A fitted model's guesses for known or invented materials.

Crystal; Space group; Method; Remark; Estimated least direct gap [eV]
LaBe3AlN4; P-1; ML-r²SCAN; -; 2.5
trigonal WMnCaNiO6; P-3m1; ML-r2SCAN+U; -; 2.5
monoclinic Lu2Nd4Te3O6; Cm; ML-HSE06; 4f levels left out; 2.4
Ra3Zr2Fe3IrO18; P312; ML-HSE06; -; 1.6
monoclinic BiRaO3; C2/m; ML-HSEsol; -; 1.8
rhombohedral TaAgI6; R-3; ML-HSE06; -; 1.4
orthorhombic Rb8Np7FeTe2Au7Se21; Pmmn; ML-r2SCAN+rVV10; -; 0.7
Cu2CdGeSe3S; Cm; ML-HSE06; -; 1.0